Rough figures, taken from calculations and perturbed at random

| formula | space group | system | theory | remark | result |
|---|---|---|---|---|---|
| cuprite red copper oxide | - | N–Na defect pair (N_O–Na_Cu) | approximate HSE06 | - | (0/-) defect level above the top of the valence band 0.82 eV |
| hexagonal gallium mononitride | - | Cd–Cd defect pair (Cd_Ga–Cd_Ga) | approximate HSE06 | - | (+/0) defect level above the top of the valence band 0.03 eV |
| monoclinic gallium sesquioxide | - | Ge–S defect pair (Ge_Ga–S_O) | approximate HSE06 | - | (3+/+) defect level above the top of the valence band 1.75 eV |
| 3C-SiC | F-43m | vacancy of C next to interstitial H | approximate HSE06 | the atom fills the vacancy | (3+/+) defect level above the top of the valence band 1.13 eV |
| cubic scandium sesquioxide | #206 | F–H defect pair (F_O–H_i) | approximate HSE06 | - | (-/2-) defect level above the top of the valence band 5.88 eV |
| monoclinic hafnium(IV) oxide | #14 | W–O defect pair (W_Hf–O_i) | approximate HSE06 | W_Hf–O_i(+2) is lower with its parts further apart | (3+/2+) defect level above the top of the valence band 0.69 eV |
| C (carbon) | #227 | substitutional Mg atom (Mg_C) | approximate HSE06 | - | (-/2-) defect level above the top of the valence band 2.92 eV |
| ordered Hf0.5Zr0.5O2 | #7 | F substituting for O (F_O), ordered alloy phase | approximate HSE06 | - | (0/-) defect level above the top of the valence band 5.44 eV |
| c-diindium trioxide | - | N–Si defect pair (N_O–Si_In) | approximate HSE06 | the host may rearrange around N_O–Si_In(+2) | (3+/2+) defect level above the top of the valence band 1.72 eV |
| α-quartz germanium(IV) oxide | #152 | Si–vacancy defect pair (Si_Ge–v_Ge) | approximate HSE06 | Si_Ge–v_Ge(0) has rearranged away from the named sites; the host may rearrange around Si_Ge–v_Ge(0); the host may rearrange around Si_Ge–v_Ge(-2); Si_Ge–v_Ge can rearrange into a lower defect | (0/2-) defect level above the top of the valence band 3.84 eV |
| Si2N2O | Cmc21 | C on N's site next to interstitial H | approximate HSE06 | C_N–H_i(-2) is lower with its parts further apart | (0/2-) defect level above the top of the valence band 5.33 eV |
| corundum (aluminum(III) oxide) | - | Hf–Si defect pair (Hf_Al–Si_Al) | approximate HSE06 | - | (0/2-) defect level above the top of the valence band 6.99 eV |
| monoclinic zirconium(IV) oxide | #14 | La–N defect pair (La_Zr–N_O) | approximate HSE06 | the host may rearrange around La_Zr–N_O(+6); La_Zr–N_O(+6) may not be converged; the host may rearrange around La_Zr–N_O(+5); La_Zr–N_O(+5) may not be converged | (6+/5+) defect level above the top of the valence band 0.69 eV |
| wurtzite aluminium nitride | #186 | Ga–N defect pair (Ga_Al–N_i) | approximate HSE06 | - | (-/3-) defect level above the top of the valence band 4.61 eV |
| InGaZnO4 | P2/m | Zn on Ga's site, an ordered alloy | approximate HSE06 | - | (+/0) defect level above the top of the valence band -0.17 eV |
| alpha-calcium difluoride | - | La–vacancy defect pair (La_Ca–v_Ca) | approximate HSE06 | - | (0/-) defect level above the top of the valence band 1.07 eV |
| wurtzite beryllium monoxide | #186 | B–B defect pair (B_Be–B_Be) | approximate HSE06 | the host may rearrange around B_Be–B_Be(-4); B_Be–B_Be(-4) may not be converged; B_Be–B_Be(-6) has rearranged away from the named sites; some electrons of B_Be–B_Be(-6) may be the host's own; B_Be–B_Be(-6) may not be converged | (4-/6-) defect level above the top of the valence band 9.09 eV |
| rock-salt magnesium monoxide | - | B–Ti defect pair (B_Mg–Ti_Mg) | approximate HSE06 | B_Mg–Ti_Mg can rearrange into a lower defect | (3+/2+) defect level above the top of the valence band 3.14 eV |
| ZrSiO4 (zirconium(IV) silicate) | #141 | La–La defect pair (La_Zr–La_Zr) | approximate HSE06 | - | (0/-) defect level above the top of the valence band 0.52 eV |
| hexagonal lanthanum sesquioxide | - | N–Y defect pair (N_O–Y_La) | approximate HSE06 | the host may rearrange around N_O–Y_La(+2) | (2+/0) defect level above the top of the valence band 2.11 eV |
| α-germanium | - | B-vacancy complex (B_Ge–v_Ge) | approximate HSE06 | - | (0/-) defect level above the top of the valence band 0.29 eV |
| zircon-type hafnium(IV) silicate | - | Al–Y defect pair (Al_Si–Y_Hf) | approximate HSE06 | the host may rearrange around Al_Si–Y_Hf(+1) | (+/-) defect level above the top of the valence band 0.93 eV |
| diamond cubic elemental silicon | #227 | Zn–F defect pair (Zn_Si–F_i) | approximate HSE06 | - | (0/-) defect level above the top of the valence band 0.77 eV |
| 2H-moly disulfide | - | Cl–Cl defect pair (Cl_S–Cl_S) | approximate HSE06 | - | (+/0) defect level above the top of the valence band 0.55 eV |
| zinc-blende gallium monoarsenide | #216 | B–vacancy defect pair (B_Ga–v_As) | approximate HSE06 | the host may rearrange around B_Ga–v_As(-1); B_Ga–v_As can rearrange into a lower defect | (+/-) defect level above the top of the valence band 1.14 eV |
| zinc-blende ZnSe | F-43m | vacancy of Se next to interstitial H | approximate HSE06 | - | (+/-) defect level above the top of the valence band 2.5 eV |
| cubic gallium(III) antimonide | - | Be–vacancy defect pair (Be_Ga–v_Sb) | approximate HSE06 | - | (2+/0) defect level above the top of the valence band 0.26 eV |
| hexagonal boron nitride | - | C–C defect pair (C_B–C_B) | approximate HSE06 | - | (+/0) defect level above the top of the valence band 4.04 eV |
| quartz (silicon(IV) oxide) | #154 | Al–N defect pair (Al_Si–N_O) | approximate HSE06 | - | (-/2-) defect level above the top of the valence band 5.47 eV |
| tetragonal rutile tin(IV) oxide | - | In–N defect pair (In_Sn–N_O) | approximate HSE06 | at or just beyond a band edge in HSE06 | (-/2-) defect level above the top of the valence band 2.63 eV |
| 2H-tungsten(IV) selenide | - | N–Nb defect pair (N_Se–Nb_W) | approximate HSE06 | - | (-/2-) defect level above the top of the valence band 0.81 eV |
| zinc-blende Si0.5Ge0.5 | #216 | P–Sb defect pair (P_Ge–Sb_Si), ordered alloy phase | approximate HSE06 | P_Ge–Sb_Si(+2) can rearrange into a lower defect | (2+/+) defect level above the top of the valence band 0.19 eV |